Rough figures, taken from calculations and perturbed at random

α-BeO, lithium–vacancy complex (Li_Be–Va_Be) by approximate HSE06 (remark: Li_Be–v_Be(+2) can rearrange into a lower defect; the host may rearrange around Li_Be–v_Be(+2); Li_Be–v_Be(+1) can rearrange into a lower defect; Li_Be–v_Be can rearrange into a lower defect) => (+1/+2) double donor level above the valence band -0.4 eV
ZnO (space group P6_3mc, no. 186), diffusion of zinc-site beryllium via zinc vacancies, wurtzite, -2 charge state by approximate r2SCAN => barrier to long-range migration in three dimensions 1.45 eV
monoclinic HfO2 (space group P2_1/c, no. 14), barium–tantalum complex (Ba_Hf–Ta_Hf) by approximate HSE06 (remark: the host may rearrange around Ba_Hf–Ta_Hf(+1)) => (-1/+1) transition level above the valence band 1.39 eV
wurtzite GaN, phosphorus–vacancy complex (P_N–Va_N) by approximate HSE06 => E_bind for P_N[0] + Va_N[+3] → (P_N-Va_N)[+3] (positive means attraction) -0.09 eV
alpha-quartz SiO2, zirconium–copper complex (Zr_Si–Cu_i) by approximate HSE06 => E_bind for Zr_Si[0] + Cu_i[+2] → (Zr_Si-Cu_i)[+2] (positive means attraction) 0.64 eV
monoclinic ZrO2 (space group P2_1/c, no. 14), calcium–nitrogen complex (Ca_Zr–N_O) by approximate HSE06 (remark: Ca_Zr–N_O(-1) has rearranged away from the named sites; the host may rearrange around Ca_Zr–N_O(-1)) => (-3/-1) transition level above the valence band 2.55 eV
cuprite (Cu2O), chlorine incorporated on the oxygen sublattice (Cl_O) by approximate HSE06 (remark: the host may rearrange around Cl_O(-1)) => (-1/+1) transition level below the conduction band 0.52 eV
α-Al2O3 (space group R-3c), interstitial H next to interstitial H by approximate HSE06 (remark: a lower state of H_i–H_i(+3) may be missing) => E_bind for H_i[+1] + H_i[+1] + h⁺ → (H_i-H_i)[+3] (positive means attraction) 0.86 eV
wurtzite AlN (space group P63mc), C on N's site next to C on N's site by approximate HSE06 => E_bind for C_N[0] + C_N[0] → (C_N-C_N)[0] (positive means attraction) -0.03 eV
zircon (ZrSiO4), nitrogen–vacancy complex (N_O–Va_O) by approximate HSE06 (remark: N_O–v_O(+1) has rearranged away from the named sites) => (-1/+1) transition level above the valence band 3.59 eV
La2O3 (space group P-3m1, no. 164), diffusion of lanthanum-site hafnium via lanthanum vacancies, hexagonal, -2 charge state by approximate HSE06 => migration barrier in the (0 0 1) plane 1.49 eV
4H-SiC (space group P6_3mc, no. 186), titanium–vacancy complex (Ti_Si–Va_C) by approximate HSE06 => (-1/0) acceptor level above the valence band 2.09 eV
HfZrO4 (space group Pc, no. 7), migration of the arsenic interstitial, ordered ferroelectric, -1 charge state by approximate HSE06 => E_m along [0 0 1] 0.59 eV
sinoite (Si2N2O), vacancy–vacancy complex (Va_N–Va_Si) by approximate HSE06 (remark: v_N–v_Si(-1) can rearrange into a lower defect; v_N–v_Si can rearrange into a lower defect; v_N can rearrange into a lower defect; the host may rearrange around v_Si(-2); v_Si can rearrange into a lower defect) => E_bind for Va_N[+1] + Va_Si[-2] → (Va_N-Va_Si)[-1] (positive means attraction) 4.97 eV
diamond cubic Si (space group Fd-3m), Al on Si's site next to interstitial Co by approximate HSE06 => E_bind for E_F at the CBM (positive means attraction) 0.58 eV
zinc-blende GaAs (space group F-43m), O on As's site next to a vacancy of Ga by approximate HSE06 => (-1/0) acceptor level above the valence band 0.28 eV
Ge (space group Fd-3m), Ga migration by the interstitial mechanism, diamond-cubic, charge +1 by approximate r2SCAN => barrier to long-range migration in three dimensions 1.31 eV
beta-Si3N4 (space group P6_3/m, no. 176), boron–oxygen complex (B_Si–O_N) by approximate HSE06 (remark: the host may rearrange around O_N(0)) => E_bind for neutral pair from neutral constituents (positive means attraction) 5.04 eV
diamond (C), sulfur–sulfur complex (S_C–S_C) by approximate HSE06 => (-1/0) acceptor level above the valence band 4.08 eV
cubic InP (space group F-43m, no. 216), cadmium–nitrogen complex (Cd_In–N_P) by approximate HSE06 => E_bind for Cd_In[-1] + N_P[0] → (Cd_In-N_P)[-1] (positive means attraction) -0.25 eV
InGaZnO4 (space group P2/m, no. 10), migration of the calcium interstitial, ordered crystalline, +2 charge state by approximate r2SCAN => E_m along [0 1 0] 1.85 eV
AlAs (space group F-43m, no. 216), migration of the hafnium interstitial, zinc-blende, +1 charge state, unpaired electrons: 3 by approximate HSE06 (remark: If the spin changes on the way, to 1 unpaired electrons, the barrier in r2SCAN could be as low as 1.39 eV) => barrier to long-range migration in three dimensions 2.36 eV
Sc2O3 (space group Ia-3, no. 206), diffusion of oxygen-site fluorine via oxygen vacancies, bixbyite, +1 charge state by approximate r2SCAN (remark: At the highest saddle the closed shell isn't the lowest electronic state) => barrier to long-range migration in three dimensions 2.26 eV
GaSb-I, silicon–hydrogen complex (Si_Sb–H_i) by approximate HSE06 => E_bind for neutral pair from neutral constituents (positive means attraction) 1.74 eV